Machine-learning estimates, not calculations

surrogate r2SCAN+rVV10 run on R-3m CuAlO2(01-12) on P-3m1 CaMg2As2(0001) finished: ideal work of separation (W_sep) = 0.73 J/m2
surrogate r2SCAN+rVV10 run on Fm-3m MgS(100) on I-42m Cu2HgGeS4(110) finished: ideal work of separation (W_sep) = 0.37 J/m2
surrogate r2SCAN+rVV10 run on P4mm PbTiO3(100) on Fm-3m Cs2TeCl6(110) finished: ideal work of separation (W_sep) = 0.31 J/m2
surrogate r2SCAN+rVV10 run on Au(100)/Sr₂Sn(100) stack (remark: this method failed a lab check: work of separation) finished: ideal work of separation (W_sep) = 1.95 J/m2
surrogate r2SCAN+rVV10 run on SmRh(110)/rhombohedral Al₂O₃(011̄2) stack (remark: this method failed a lab check: work of separation) finished: ideal work of separation (W_sep) = 1.9 J/m2
surrogate r2SCAN+rVV10 run on Fe(110)/Mo-terminated rhombohedral MoB2-type MoB₂(0001) (remark: this method has passed no lab check, and failed one on pairs that react) finished: separation work = 5.14 J/m2
surrogate r2SCAN+rVV10 run on Zr₂Se(010)/LaGa₂(0001) stack finished: ideal work of separation (W_sep) = 2.48 J/m2
surrogate r2SCAN+rVV10 run on Pm-3m YPd3(111) on P4/nmm BaHfN2(001) (remark: this method failed a lab check: work of separation) finished: ideal work of separation (W_sep) = 1.15 J/m2
surrogate r2SCAN+rVV10 run on TbHg(110)/Cu₂SnTe₃(010) stack finished: ideal work of separation (W_sep) = 1.59 J/m2
surrogate r2SCAN+rVV10 run on Pb(111)/thortveitite-type Sc₂Si₂O₇(110) (remark: this method failed a lab check: a work of adhesion's change between two substrates) finished: separation work = 0.36 J/m2
surrogate r2SCAN+rVV10 run on Tc(0001)/KHoS₂(0001) stack (remark: this method failed a lab check: work of separation) finished: ideal work of separation (W_sep) = 0.4 J/m2
surrogate r2SCAN+rVV10 run on Cu₂CdSiTe₄(001)/BaSnO₃(110) stack finished: ideal work of separation (W_sep) = 0.78 J/m2
surrogate r2SCAN+rVV10 run on ε-GaSe(0001)/hexagonal CdS(112̄0) stack finished: ideal work of separation (W_sep) = 0.24 J/m2
surrogate r2SCAN+rVV10 run on Pm-3m LuPd(110) on P-6m2 ZrTe(11-20) finished: ideal work of separation (W_sep) = 1.81 J/m2
surrogate r2SCAN+rVV10 run on α-W(100)/BaZrN₂(001) stack (remark: this method failed a lab check: work of separation) finished: ideal work of separation (W_sep) = 1.59 J/m2
surrogate r2SCAN+rVV10 run on Na(100)/BaO₂(001) stack (remark: this method failed a lab check: work of separation) finished: ideal work of separation (W_sep) = 0.52 J/m2